Machine-learning estimates, not calculations

monoclinic zirconium oxide (P21/c), magnesium–chlorine defect pair (Mg_Zr–Cl_i); surrogate HSE06 hybrid DFT; binding energy (positive if they attract) (Fermi level at mid-gap) 1.12 eV
alpha-quartz SiO2 (P3221), Ca on Si's site next to interstitial K; ML-HSE06 hybrid DFT; binding energy (positive if they attract) (Fermi level at the valence band's top) 0.12 eV
ceria (cerium(IV) oxide), potassium–strontium defect pair (K_Ce–Sr_Ce); estimated HSE06 hybrid DFT (remark: shallow levels aren't counted); transition level above valence band (-1/-2) 1.12 eV
3C-SiC (F-43m), B on Si's site next to Sb on C's site; surrogate HSE06 hybrid DFT; binding energy (positive if they attract) (Fermi level at mid-gap) 1.95 eV